Surrogate-model predictions

Q: What does estimated HSE06 give for Cl on O's site next to Nb on Zr's site in monoclinic ZrO2 (P21/c)?
A: The complex binding energy for (Cl_O-Nb_Zr)[-] formed from Cl_O[0] + Nb_Zr[-] (energy cost of separating the pair) is 0.57 eV.